Surrogate-model predictions

| Compound | Symmetry | Case | Theory | Migration barrier [eV] |
|---|---|---|---|---|
| ZnSe | - | beryllium interstitial migration, +2 charge state | ML-estimated r²SCAN | 0.69 |
| SiC | F-43m, #216 | barium interstitial migration, 3C, +2 charge state | estimated r²SCAN | 1.87 |
| ZrSiO<sub>4</sub> | I4<sub>1</sub>/amd, #141 | diffusion of oxygen-site chlorine via oxygen vacancies, zircon-type, -1 charge state | ML-predicted r²SCAN | 4.33 |
| ordered Si<sub>0.5</sub>Ge<sub>0.5</sub> | F-43m, #216 | manganese interstitial migration, ordered zinc-blende, +2 charge state | ML-estimated r²SCAN | 0.71 |